A fitted model's guesses for materials that may not exist (not simulated directly):

When Mg3Al24FeWO3 (P2/m) is calculated with ML-DFT-r2SCAN, the longitudinal elastic wave velocity (vl) is 7.49 km/s.
We ran ML-DFT-r2SCAN on TiZrRuGa (F-43m) and found that its longitudinal elastic wave velocity (vl) is 5.14 km/s.
When La6PtIn2 (P-62m) is calculated with ML-DFT-r2SCAN, the longitudinal elastic wave velocity (vl) is 2.95 km/s.
We ran ML-r2SCAN+rVV10 on Li4H29C16S2N5O19 (P21/m) and found that its longitudinal elastic wave velocity (vl) is 5.05 km/s.
When YTi4Se2S6 (Pm) is calculated with ML-DFT-r2SCAN, the longitudinal elastic wave velocity (vl) is 5.40 km/s.
When PdCu3Au2 (Cmmm) is calculated with ML-DFT-r2SCAN, the longitudinal elastic wave velocity (vl) is 4.05 km/s.
When Sc3AuGa5 (P-62m) is calculated with ML-DFT-r2SCAN, the longitudinal elastic wave velocity (vl) is 5.04 km/s.
We ran ML-r2SCAN+rVV10 on Ca6RhSb2 (P-62m) and found that its longitudinal elastic wave velocity (vl) is 4.41 km/s.